Learned estimates of DFT results (not simulated directly)

[ML-r2SCAN with HSE06's shift] amorphous 90TiO2-10SrO (mol%) (remark: a learned potential made the glass; this method failed a lab check): predicted Tauc gap = 4.08 eV
[ML-r2SCAN with HSE06's shift] amorphous As34Si36Se30 (remark: a learned potential made the glass; this method failed a lab check): predicted Tauc gap = 1.61 eV
[ML-r2SCAN with HSE06's shift] amorphous La52Y41Sc7 oxide (remark: a learned potential made the glass; this method failed a lab check): predicted Tauc gap = 5.09 eV
[ML-r2SCAN with HSE06's shift] amorphous 94.2SnO2-5.8La2O3 (mol%) (remark: a learned potential made the glass; this method failed a lab check): predicted Tauc gap = 2.52 eV
[ML-r2SCAN with HSE06's shift] amorphous 68Al2O3-32B2O3 (mol%) (remark: a learned potential made the glass; this method failed a lab check): predicted Tauc gap = 6.25 eV
[ML-r2SCAN with HSE06's shift] amorphous Te42Mo37Ni21 oxide (remark: a learned potential made the glass; this method failed a lab check): predicted Tauc gap = 3.64 eV
[ML-r2SCAN with HSE06's shift] amorphous Zr0.55Hf0.45O1.263N0.491 (remark: a learned potential made the glass; this method failed a lab check): predicted Tauc gap = 3.49 eV
[ML-r2SCAN with HSE06's shift] amorphous 51.4HfO2-36.9PbO-11.7Al2O3 (mol%) (remark: a learned potential made the glass; this method failed a lab check): predicted Tauc gap = 3.61 eV
[ML-r2SCAN with HSE06's shift] amorphous Zn21As33Se46 (remark: a learned potential made the glass; this method failed a lab check): predicted Tauc gap = 1.50 eV
[ML-r2SCAN with HSE06's shift] amorphous Zr46Ti22Hf18Lu14 oxide (remark: a learned potential made the glass; this method failed a lab check): predicted Tauc gap = 4.43 eV
[ML-r2SCAN with HSE06's shift] amorphous 35Ta2O5-34.3HfO2-22.9MgO-7.9Nb2O5 (mol%) (remark: a learned potential made the glass; this method failed a lab check): predicted Tauc gap = 4.59 eV
[ML-r2SCAN with HSE06's shift] amorphous Ge42Te35Ti23 oxide (remark: a learned potential made the glass; this method failed a lab check): predicted Tauc gap = 3.96 eV
[ML-r2SCAN with HSE06's shift] amorphous Si83Al10B7 oxynitride with 19% N (remark: a learned potential made the glass; this method failed a lab check): predicted Tauc gap = 5.95 eV
[ML-r2SCAN with HSE06's shift] amorphous 78SnO2-22HfO2 (mol%) (remark: a learned potential made the glass; this method failed a lab check): predicted Tauc gap = 2.80 eV
[ML-r2SCAN with HSE06's shift] amorphous Sb32Si18Se32Te18 (remark: a learned potential made the glass; this method failed a lab check): predicted Tauc gap = 0.94 eV
[ML-r2SCAN with HSE06's shift] amorphous 55Lu2O3-28.4Ta2O5-16.5HfO2 (mol%) (remark: a learned potential made the glass; this method failed a lab check): predicted Tauc gap = 5.02 eV